Predictions of a model fitted to DFT for materials that may not exist

Task: estimate the ML-DFT-r2SCAN result for a-Si₀.₅₁Zr₀.₃₆Ge₀.₁₃O₂ (remark: a learned potential made the glass).
Answer: static dielectric constant 8.3

Task: estimate the ML-DFT-r2SCAN result for a-As₂₁Sb₅Se₄₉Si₂₅ (remark: a learned potential made the glass).
Answer: static dielectric constant 8.4

Task: estimate the ML-DFT-r2SCAN result for amorphous Hf64B30K6 oxide (remark: a learned potential made the glass).
Answer: static dielectric constant 13.4

Q: What does ML-DFT-r2SCAN give for a-Si₀.₈₈Ti₀.₁₂OxNy (N/(N+O) = 0.13) (remark: a learned potential made the glass)?
A: The static dielectric constant is 5.25.

Q: What does ML-DFT-r2SCAN give for a-Zr₀.₆₃Si₀.₂₃Hf₀.₁₄OxNy (N/(N+O) = 0.26) (remark: a learned potential made the glass)?
A: The static dielectric constant is 20.6.

Q: What does ML-DFT-r2SCAN give for amorphous Fe50Hf31Si19 oxynitride with 49% N (remark: a learned potential made the glass)?
A: The static dielectric constant is 17.5.

Q: What does ML-DFT-r2SCAN give for amorphous Ta45Sb32Hf14Zn9 oxide (remark: a learned potential made the glass)?
A: The static dielectric constant is 16.4.

Q: What does ML-DFT-r2SCAN give for amorphous Hf54Al29Si17 oxide (remark: a learned potential made the glass)?
A: The static dielectric constant is 12.9.

Q: What does ML-DFT-r2SCAN give for a-Si₀.₄₃Y₀.₂₉B₀.₂₈OxNy (N/(N+O) = 0.2) (remark: a learned potential made the glass)?
A: The static dielectric constant is 8.9.

Task: estimate the ML-DFT-r2SCAN result for a-Al₂O₃-La₂O₃-ZrO₂ (37.4 mol% ZrO₂ and 21.1 mol% La₂O₃, balance Al₂O₃) (remark: a learned potential made the glass).
Answer: static dielectric constant 16.5

Task: estimate the ML-DFT-r2SCAN result for a-B₂O₃-Al₂O₃-Na₂O (23 mol% Al₂O₃ and 19 mol% Na₂O, balance B₂O₃) (remark: a learned potential made the glass).
Answer: static dielectric constant 5.14

Task: estimate the ML-DFT-r2SCAN result for a-Ge₂₃P₂₉Si₄₈ (remark: a learned potential made the glass).
Answer: static dielectric constant 15.4